crystal; symmetry; case; functional; remark; result
YTiO3; P1; (01-1) surface, from the bulk band edges; ML-r²SCAN+U; -; ionization energy 3.41 eV
amorphous In56Si27Nb17 oxide; -; -; ML-r²SCAN+rVV10; a learned potential made the glass; mass density ρ_m 5.26 g cm⁻³
triclinic K₂CuH₄; #2; -; ML-DFT-r2SCAN; -; electronic dielectric constant 2.94
Ti(10-11) contact to 1L-antimonene; -; -; ML-r²SCAN+rVV10 with HSE06 band edges; this method failed a lab check; barrier height Φ_Bn 1.03 eV
TiO2; I41/amd; Al on Ti's site, in the growth that favours it most; ML-r²SCAN with HSE06 band edges; further charges may be stable; formation energy with the Fermi level at midgap 0.69 eV
Na(110) on top of Hf-ended SrHfO₃(101) (orthorhombic perovskite structure); -; -; ML-r²SCAN+rVV10 with HSE06 band edges; -; barrier height Φ_Bn 1.03 eV
orthorhombic Cr₃₅Fe₂Cu₁₄P₈; #26; -; ML-DFT-PBEsol; -; B_0 225 GPa
hexagonal Dy₃YN₄; #194; (10-10) surface; ML-RPBE; -; O adsorption energy (RPBE) -0.37 eV